Surrogate-model predictions

[ML-predicted r2SCAN+rVV10] cubic CoSi(111) on a trigonal Ta2N(0001) substrate: work of separation per unit area = 5.34 J/m^2
[ML-predicted r2SCAN+rVV10] rhombohedral NaInS2(10-11) on a monoclinic In2Ge2O7(010) substrate: work of separation per unit area = 0.79 J/m^2
[ML-predicted r2SCAN+rVV10] Pd(001)/YAlO3(100) interface (remark: this method failed a lab check: a work of adhesion's change between two substrates): interface separation energy = 1.46 J/m^2
[ML-predicted r2SCAN+rVV10] orthorhombic V6Si5(010) on a monoclinic TaSb2(20-1) substrate: work of separation per unit area = 1.98 J/m^2
[ML-predicted r2SCAN+rVV10] trigonal HfS2(0001) on a hexagonal Li3As(0001) substrate: work of separation per unit area = 0.48 J/m^2
[ML-predicted r2SCAN+rVV10] monoclinic MgV2O6(001) on a cubic AlP(110) substrate: work of separation per unit area = 0.71 J/m^2
[ML-predicted r2SCAN+rVV10] trigonal Zr5Te6(11-20) on a rhombohedral Ge4As2Te7(0001) substrate (remark: this method failed a lab check: work of separation): work of separation per unit area = 0.85 J/m^2
[ML-predicted r2SCAN+rVV10] cubic NdHg(100) on a tetragonal LaCuOSe(100) substrate (remark: this method failed a lab check: work of separation): work of separation per unit area = 1.72 J/m^2
[ML-predicted r2SCAN+rVV10] cubic NdSe(100) on a cubic PrCd(100) substrate: work of separation per unit area = 1.38 J/m^2
[ML-predicted r2SCAN+rVV10] Amm2 BaTiO3(100) on Pnma BaH2(001): work of separation per unit area = 1.47 J/m^2
[ML-predicted r2SCAN+rVV10] Fd-3m Ti2C(100) on Pm-3m NbO(100): work of separation per unit area = 5.2 J/m^2
[ML-predicted r2SCAN+rVV10] cubic Al(100) on a rhombohedral Ni3S2(01-12) substrate: work of separation per unit area = 2.94 J/m^2
[ML-predicted r2SCAN+rVV10] Pm-3m NbO(100) on Pnma BiCuS2(001) (remark: this method failed a lab check: work of separation): work of separation per unit area = 2.28 J/m^2
[ML-predicted r2SCAN+rVV10] trigonal Ta2C(0001) on a cubic KF(100) substrate (remark: this method failed a lab check: work of separation): work of separation per unit area = 0.42 J/m^2
[ML-predicted r2SCAN+rVV10] tetragonal MnIr(112) on a tetragonal CuAu(110) substrate: work of separation per unit area = 3.32 J/m^2
[ML-predicted r2SCAN+rVV10] P42/mnm MoO2(101) on Fm-3m La(111): work of separation per unit area = 3.02 J/m^2
[ML-predicted r2SCAN+rVV10] tetragonal Na2HgO2(001) on an orthorhombic Ca2SnO4(101) substrate: work of separation per unit area = 0.69 J/m^2
[ML-predicted r2SCAN+rVV10] tetragonal LuVO4(100) on a rhombohedral Ge4As2Te7(0001) substrate: work of separation per unit area = 0.33 J/m^2
[ML-predicted r2SCAN+rVV10] cubic Nb3Ge(110) on a cubic CdTe(110) substrate (remark: this method failed a lab check: work of separation): work of separation per unit area = 1.94 J/m^2
[ML-predicted r2SCAN+rVV10] tetragonal FeF2(001) on a cubic GaN(100) substrate: work of separation per unit area = 3.21 J/m^2
[ML-predicted r2SCAN+rVV10] hexagonal WN(10-12) on an orthorhombic BiCuS2(001) substrate (remark: this method failed a lab check: work of separation): work of separation per unit area = 2.67 J/m^2
[ML-predicted r2SCAN+rVV10] cubic LaPd3(100) on a cubic ThSe(100) substrate: work of separation per unit area = 2.76 J/m^2
[ML-predicted r2SCAN+rVV10] I-43d Cu15Si4(100) on Fm-3m Pt(100): work of separation per unit area = 4.71 J/m^2
[ML-predicted r2SCAN+rVV10] cubic YbIn(110) on a trigonal CuScS2(11-20) substrate (remark: this method failed a lab check: work of separation): work of separation per unit area = 1.49 J/m^2
[ML-predicted r2SCAN+rVV10] cubic Ti3AlC(100) on a hexagonal Zr5Al3C(10-10) substrate: work of separation per unit area = 3.2 J/m^2
[ML-predicted r2SCAN+rVV10] monoclinic As2Se3(010) on an orthorhombic ThSe2(101) substrate: work of separation per unit area = 0.3 J/m^2
[ML-predicted r2SCAN+rVV10] cubic AuZn(110) on a cubic ZrO2(110) substrate (remark: this method failed a lab check: work of separation): work of separation per unit area = 1.27 J/m^2
[ML-predicted r2SCAN+rVV10] Os(0001) on ZnF2(110) (rutile structure) (remark: this method failed a lab check: a work of adhesion's change between two substrates): interface separation energy = 0.82 J/m^2
[ML-predicted r2SCAN+rVV10] cubic Fe4N(111) on a rhombohedral CaSnO3(0001) substrate (remark: this method failed a lab check: work of separation): work of separation per unit area = 1.28 J/m^2
[ML-predicted r2SCAN+rVV10] Pm-3m BaZrO3(100) on P63/mmc YCuO2(11-20): work of separation per unit area = 1.69 J/m^2
[ML-predicted r2SCAN+rVV10] monoclinic Pt3Si(10-1) on a cubic ZrW2(110) substrate: work of separation per unit area = 5.71 J/m^2
[ML-predicted r2SCAN+rVV10] Be(0001)/BaO-terminated BaSnO3(001) interface (remark: this method failed a lab check: a work of adhesion's change between two substrates): interface separation energy = 0.78 J/m^2